Machine-learning estimates for real and hypothetical materials (not calculations):

With ML-DFT-r2SCAN, we obtain for hexagonal Ca5As3H (space group P63/mcm) an ab-plane effective electron mass of 1.85 m_0.
Calculations on hexagonal Na3Ca3InSb4 (space group P63mc) with ML-r2SCAN+rVV10 yield an ab-plane effective electron mass of 0.37 m_0.
Calculations on trigonal SrCuWO6 (space group P312) with ML-DFT-r2SCAN yield an ab-plane effective electron mass of 5.5 m_0.
With ML-r2SCAN+U, we obtain for Ba4MgTc2O12 (space group R3m) an ab-plane effective electron mass of 3.0 m_0.